These calculated values have been blurred a little, so none is exact

monoclinic HfO2 in P21/c, no. 14, N_O-Sc_Hf associate
functional: approximate HSE06 hybrid DFT
remark: N_O–Sc_Hf(+3) has rearranged away from the named sites
association energy ((N_O–Sc_Hf)^{3+} from N_O^{4+} + Sc_Hf^{-}, positive means attraction): 1.66 eV